ML-G0W0 with spin-orbit coupling predicts that NaSeTl in Pnma has a predicted energy gap of 1.61 eV.
ML-r²SCAN gives the (110) CTi surface in Fm3̄m an E_surf of 3.22 J m-2.
ML-r²SCAN with HSE06 band edges predicts that ScAl₃ in contact with AlSb(110) (remark: this method failed a lab check) has an electron Schottky barrier of 0.84 eV.
ML-r²SCAN predicts that a Ca gate on amorphous Al₂O₃ (remark: a learned potential made the glass; this method failed a lab check) has an eWF of 3.26 eV.
an ML model of an optimally tuned hybrid with spin-orbit coupling gives Ag2CdSnS4 in Pna21 a predicted energy gap of 1.91 eV.
ML-r²SCAN predicts that the (103) Lu₂N₃Sc surface in Immm has an E_surf of 1.33 J m-2.
ML-r²SCAN+rVV10 with HSE06 band edges gives a film of LaB₆(111) on BaAl₂O₄(101̄0), lattice match 2 (remark: this method failed a lab check) an electron Schottky barrier of 1.57 eV.
ML-r²SCAN+rVV10 with HSE06 band edges predicts that the TiN(110)–single-layer Sb₂Te₃ interface (remark: this method failed a lab check) has an electron Schottky barrier of -0.36 eV.
ML-r²SCAN+rVV10 predicts that PtCoO₂(0001) deposited on TiN(100) (remark: this method failed a lab check) has a work of interfacial separation of 4.33 J m-2.
ML-r²SCAN gives ZrH in contact with InGaP₂(110) an interfacial energy of -0.80 J m-2.
ML-HSE06 predicts that the (01-12) surface of Mn4Sb2O9 in P3c1 (from the bulk band edges) has an ionization potential (IP) of 5.56 eV.
ML-r²SCAN+rVV10 with HSE06 band edges predicts that P63/mmc Ta2GaC(0001) on F-43m BeSe(110) (remark: this method failed a lab check) has an electron Schottky barrier of 1.01 eV.
ML-r²SCAN gives C₃ThTiZn₂ in Pbam an electrical resistivity at 300 K of 53 uOhm cm.
ML-r²SCAN predicts that Fe₆Ga₂Mg₁₅Ni₂O₅₄ in P3̄m1 has a predicted energy gap of 0.91 eV.
ML-r²SCAN with hybrid band edges predicts that amorphous Lu0.9Ba0.1O1.45 on InAs (remark: a learned potential made the glass; this method failed a lab check) has a CBM of the insulator relative to the semiconductor of 3.12 eV.
ML-r²SCAN+rVV10 gives La2MoS in P4/mmm a plasma frequency ωp of 3.63 eV.
ML-HSE06 gives Ag4TeSe5 in I4/m a predicted energy gap of 0.00 eV.
ML-r²SCAN predicts that Mg5Ga2In in I4/mcm has a predicted energy gap of 0.00 eV.
ML-r²SCAN predicts that the Ag_La–La_Ag double antisite in Ag₂Co₂La₇ in Imm2 (charge: 0) has an E_f (close antisite pair) of 1.01 eV.
ML-r²SCAN+rVV10 gives a neutral missing sulfur atom in NbRbS₅ in P2₁/c (μ_S at the S-rich limit) a formation enthalpy of 0.53 eV.
ML-r²SCAN+rVV10 gives a-SiO₂–Al₂O₃–B₂O₃ (73.4 mol% SiO₂, 17.1 mol% Al₂O₃, 9.5 mol% B₂O₃) (remark: a learned potential made the glass) a Young's modulus (Y) of 67 GPa.
ML-r²SCAN predicts that CrS₄ScZn in Imma has an optical dielectric constant calculated with r2SCAN of 7.48.
ML-r²SCAN gives the (10-11) surface of Zr2PbBi in P63/mmc an E_surf of 1.00 J m-2.
an ML model of the study of adsorption in HSE06+D4 (starting from r²SCAN's structures) gives the (311̄) FeN₂Zr₄ surface in C2/m an E_ads(H) from HSE06+D4 of -1.34 eV.